- AuAg₂Cu₅Zn₇Mg₄ (#2): ML-r2SCAN ω_p 6.6 eV
- amorphous Si40Mo31Ba29 oxynitride with 34% N: ML-r2SCAN+rVV10 (remark: a learned potential made the glass) Young's modulus of elasticity 68 GPa
- film of Lu on diamond (001): ML-r2SCAN interfacial energy σ 1.8 J m-2
- CaCu6Ge2 (P4/mmm), neutral Ca vacancy, Ca-rich: ML-r2SCAN formation enthalpy 3.4 eV